Crystal	Symmetry	Case	Method	Remark	Result
aluminum arsenide (110) contacted by rhenium diboride	-	-	ML-r2SCAN with HSE06 band edges	this method failed a lab check	Schottky barrier Φn 0.6 eV
Cd3Ti on amorphous HfSiO4 with 4.5 O/nm² between them	-	-	ML-r2SCAN	a learned potential made the glass; this method failed a lab check	WF_eff 4.4 eV
P4/nmm zirconium silicon sulfide (001) with a Pm-3n niobium-germanium(110) overlayer	-	-	ML-r2SCAN+rVV10	this method failed a lab check	work per unit area to separate the interface into two free surfaces 2.5 J/m²
CuZn(110) on LaGaO3(010) (orthorhombic perovskite structure)	-	-	ML-r2SCAN+rVV10	this method failed a lab check	reversible work per unit area to separate the interface into two free surfaces 2.0 J/m²
R-3m RbLuO2(0001) covered by C2/c strontium dialuminate (100), coincidence cell 2	-	-	ML-r2SCAN+rVV10 with HSE06 band edges	-	VBM of the film relative to the substrate -3.7 eV
Al2Si4AsP3O23	R-3m, #166	-	ML-r2SCAN+U and HSE06	-	static k value 5.3
Ca7Mg8ZnO16	I-42m, #121	-	ML-r2SCAN	-	estimated Eg 4.4 eV
crystalline W3HfC4 gate on hafnium oxide, interfacial oxygen 2 nm⁻²	-	-	ML-r2SCAN	a learned potential made the glass	work of adhesion Wad for rigid separation 3.5 J/m²
Co	I-43m, #217	dilute-limit Al incorporation	ML-r2SCAN	-	E_sol relative to the pure solute element -0.9 eV
ordered InAs0.75P0.25	P-43m, #215	Cu_In, at the defect's most favorable μ limit	ML-r2SCAN+rVV10 with HSE06 band edges	further charges may be stable	formation energy ΔEf with the Fermi level at the center of the bandgap 1.7 eV
Sr3Ti3SiIr3O20	P312, #149	-	ML-r2SCAN	-	hole effective mass mp* 9 m0
Fm-3m lanthanum dihydride (111) on R-3m Ba3Nb2O8(01-12), coincidence cell 3	-	-	ML-r2SCAN+rVV10 with HSE06 band edges	this method failed a lab check	Schottky barrier Φn 0.9 eV
Ge2P2S6	Pc, #7	Zn_S, at the defect's most favorable μ limit	ML-r2SCAN+rVV10 with HSE06 band edges	further charges may be stable	formation energy ΔEf with the Fermi level at the center of the bandgap 2.3 eV
CaIn3 (30-31) surface	P63/mmc, #194	-	ML-r2SCAN+rVV10	-	WF 3.7 eV
Sr3La4CePtAu3	P21, #4	-	ML-r2SCAN	-	estimated Eg 0.0 eV
gallium phosphide (110) contacted by ZrMo2	-	-	ML-r2SCAN with HSE06 band edges	this method failed a lab check	Schottky barrier Φn 1.1 eV
YCdInO4	Imma, #74	neutral Va_In, indium-rich environment	ML-r2SCAN	-	ΔEf 8.9 eV
Cu3BAsP2Pd2O10	P21/c, #14	-	ML-r2SCAN	-	high-frequency relative permittivity 5.0
BaCdHf7O16	R3	-	ML-HSE06	-	estimated Eg 5.4 eV
NaDyMgSe3	P21/c	Sr on Na's site	ML-r2SCAN with HSE06 band edges	further charges may be stable; 4f levels left out	trap level Et − Ev (+1/0) 2.6 eV
CaMo(PO4)2 (20-1) surface	C2/m, #12	-	ML-r2SCAN+U	-	surface formation energy 0.8 J/m²
YSc0.75Ga0.25O3/Pb0.5Ba0.5ZrO3 interface grown on Ca0.5Pb0.5HfO3(001)	-	-	an ML model of a dielectric-dependent hybrid with spin–orbit coupling	this method failed a lab check	CBM of the second layer relative to the first layer -1.8 eV
SiC13IO5F17	Cm, #8	-	ML-r2SCAN+rVV10	-	electron effective mass m* 8 m0
Pb2Sc5Zr2N6	I4/mmm, #139	-	ML-r2SCAN+rVV10	-	bulk modulus B 108 GPa
CsTi14InB22N6	C2/m	neutral N vacancy, N-rich	ML-r2SCAN	-	ΔEf 4.1 eV
LaAl2In7	I4/mmm	(101) surface	ML-r2SCAN	-	WF 3.9 eV
amorphous P32Al30Si20Zn18 oxide	-	-	ML-r2SCAN with HSE06's shift	a learned potential made the glass; this method failed a lab check	estimated optical band gap (Tauc) 5.7 eV
ZrCo6Bi4	R-3m, #166	-	ML-r2SCAN	-	bulk modulus B 65 GPa
gold(001) deposited on Al2SiO5(101)	-	-	ML-r2SCAN+rVV10 with HSE06 band edges	-	Schottky barrier Φn 3.4 eV
TiFeRhGe	F-43m, #216	neutral Va_Fe, iron-rich environment	ML-r2SCAN	-	ΔEf -0.1 eV
FeHf7Zr8O32	I-42m, #121	300 K	ML-r2SCAN+U	-	lattice thermal conductivity κ_pure of isotopically pure material 2.0 W/mK
Pna21 ZnGeN2(010) on Fm-3m PbSe(110)	-	-	ML-r2SCAN+rVV10 with HSE06 band edges	-	VBM of the film relative to the substrate -1.5 eV